Wherever a method is named below, the value is a machine-learned estimate of what it would give, not a calculation or measurement. Some random noise has been added.

Based on estimated HSE06, the neutral-interstitial binding energy for Mn at an interstitial site trapped by the Mg2V complex in Si (Fd-3m) is estimated at about 2.3 eV.
For a system consisting of the first-neighbour pair formed by a single La atom replacing Ge and substitutional As on the Ge site in germanium, the estimated HSE06 defect-pair binding energy (all species neutral, positive for attraction) is about 1.7 eV.
In this work, the defect-pair binding energy (all species neutral, positive for attraction) for the nearest-neighbour configuration of Na on the Ge sublattice and a monovacancy in germanium at the estimated HSE06 level is about 2.2 eV.
Next is one Ag atom in an interstitial position attached to a vacant site bordered by two In in substitutional positions in Si, where estimated HSE06 puts the incremental binding energy (separate cluster and interstitial minus the combined complex, all neutral) at 2.97 eV.
Estimated HSE06 puts the cumulative binding energy for a cluster of one Sn and one Zn substituted next to a vacancy in germanium (remark: all defects neutral) at 1.46 eV.
The estimated HSE06 number for the defect binding energy (pair and separate parts all uncharged, positive means bound) of the 1NN complex of one Li atom in an interstitial position with the Ti_i defect in Ge (Fd-3m) is 0.6 eV.
The defect-pair binding energy (all species neutral, positive for attraction) for Ca on the Ge sublattice directly beside the Zn_Ge substitutional defect in germanium, according to estimated HSE06, is 1.0 eV.
The estimated HSE06 functional places the stepwise interstitial binding energy for one Pt atom in an interstitial position added to the Be4V complex in Si (Fd-3m) (remark: all defects neutral) at 3.2 eV.
Next is O on the Si sublattice as a nearest neighbour of Ni at a site normally held by Ge in SiGe, ordered as zinc blende (the real alloy is random), where estimated HSE06 puts the neutral-state binding energy at 1.9 eV.
The estimated HSE06 prediction for the binding energy (separated minus paired, all defects neutral) of an extra vanadium atom between lattice sites and Ag on the Si sublattice in adjacent positions in the SiGe, ordered as zinc blende (the real alloy is random) lattice is 2.2 eV.
